# Estimates from a network trained on simulations for real and hypothetical materials

When Ni5GeP2 [P4mm] is calculated with ML-r²SCAN, the imaginary dielectric function ε_2 (interband only) at 0.75 eV is 40.
When IrNiCo3O8 [C2/m] is calculated with ML-r²SCAN+U shifted to the HSE06 gap, the absorption threshold for vertical transitions at α = 10 μm⁻¹ is 1.6 eV.
When Na3Mg3Al2CoF18 [P21/m] is calculated with ML-DD-r²SCANH, the lowest direct band-to-band transition energy minus band gap in DD-r2SCANH is 0.00 eV.
When Ca3Mg2AlZn2 [P4/mmm] is calculated with ML-r²SCAN, the rms Fermi velocity ⟨v_F²⟩^(1/2) is 6.4 ×10⁵ m/s.